Within ML-r2SCAN + SOC, Sr3AgBiO6 (R-3c) is found to have a spin-splitting energy ΔE (CB) of 0.0 meV. Na2TlMn2Cl7 (Imm2) was studied in ML-r2SCAN + SOC, where its spin-splitting energy ΔE (CB) equals 26.2 meV. CaYLiTe$_3$ (Cmcm, no. 63) was studied in ML-r2SCAN + SOC, where its spin-splitting energy ΔE (CB) equals 0.0 meV. Rb$_2$AsS$_5$ (P$\bar{1}$, no. 2) was studied in ML-r2SCAN + SOC, where its spin-splitting energy ΔE (CB) equals 0.0 meV. Within ML-r2SCAN + SOC, Ca6Mg2PI4N3 (P-1) is found to have a spin-splitting energy ΔE (CB) of 0.0 meV. Within ML-r2SCAN + SOC, yttrium thiophosphate (P2$_1$/c, no. 14) is found to have a spin-splitting energy ΔE (CB) of 0.0 meV. Na8Li4TiSn2O12 (Pnma) was studied in ML-r2SCAN + SOC, where its spin-splitting energy ΔE (CB) equals 0.0 meV. CsK3Ta3NbS12 (P1) was studied in ML-r2SCAN + SOC, where its spin-splitting energy ΔE (CB) equals 0.9 meV. Within ML-r2SCAN + SOC, Sr$_{16}$NbV$_7$O$_{16}$F$_{40}$ (P$\bar{1}$, no. 2) is found to have a spin-splitting energy ΔE (CB) of 0.0 meV. K$_3$Y$_3$HfSe$_8$ (R$\bar{3}$m, no. 166) was studied in ML-r2SCAN + SOC, where its spin-splitting energy ΔE (CB) equals 0.0 meV. Within ML-r2SCAN + SOC, As$_2$H$_7$N$_3$O$_{11}$ (Pm, no. 6) is found to have a spin-splitting energy ΔE (CB) of 0.0 meV. potassium tetraiodoaurate(III) (P2$_1$/c, no. 14) was studied in ML-r2SCAN + SOC, where its spin-splitting energy ΔE (CB) equals 0.0 meV. Nb$_3$TeBr$_7$ (P3m1, no. 156) was studied in ML-r2SCAN + SOC, where its spin-splitting energy ΔE (CB) equals 1.2 meV. Within ML-r2SCAN + SOC, CsBiBe2I8 (R-3) is found to have a spin-splitting energy ΔE (CB) of 0.0 meV. CuBTeS (I2$_1$2$_1$2$_1$, no. 24) was studied in ML-r2SCAN + SOC, where its spin-splitting energy ΔE (CB) equals 0.0 meV. BaBi2H8 (C2) was studied in ML-r2SCAN + SOC, where its spin-splitting energy ΔE (CB) equals 82.3 meV. C$_{10}$H$_{17}$NF (P$\bar{1}$, no. 2) was studied in ML-r2SCAN + SOC, where its spin-splitting energy ΔE (CB) equals 0.0 meV. Ag5BiW4O16 (I41/a) was studied in ML-r2SCAN + SOC, where its spin-splitting energy ΔE (CB) equals 0.0 meV. K$_2$Rb$_3$Cr$_3$Co$_2$S$_{10}$ (P$\bar{1}$, no. 2) was studied in ML-r2SCAN + SOC, where its spin-splitting energy ΔE (CB) equals 0.0 meV. Within ML-r2SCAN + SOC, Tl2Sn3F8 (C2/m) is found to have a spin-splitting energy ΔE (CB) of 0.0 meV. B(OH)S (P2$_1$/m, no. 11) was studied in ML-r2SCAN + SOC, where its spin-splitting energy ΔE (CB) equals 0.0 meV. CaIn$_2$As$_2$O$_7$ (R$\bar{3}$m, no. 166) was studied in ML-r2SCAN + SOC, where its spin-splitting energy ΔE (CB) equals 0.0 meV. SrAgInF$_6$ (P4$_2$nm, no. 102) was studied in ML-r2SCAN + SOC, where its spin-splitting energy ΔE (CB) equals 0.0 meV. Within ML-r2SCAN + SOC, SrAl$_2$P$_2$ (P6$_3$/mmc, no. 194) is found to have a spin-splitting energy ΔE (CB) of 0.0 meV.